Predictions of a model fitted to DFT for known or invented materials

1. PbNiF6 (space group R-3): ML-r2SCAN+U shifted to the HSE06 gap refractive index at 589 nm (across c) 1.68
2. Li5AlF8 (lithium aluminum fluoride) (space group I-4): ML-r2SCAN shifted to the HSE06 gap refractive index at 589 nm (across c) 1.36
3. ThNF (space group P4/nmm): ML-r2SCAN+rVV10 shifted to the HSE06 gap refractive index at 589 nm (across c) 2.36
4. KRb4Cr3GeS9 (space group R-3m): ML-r2SCAN shifted to the HSE06 gap refractive index at 589 nm (across c) 2.73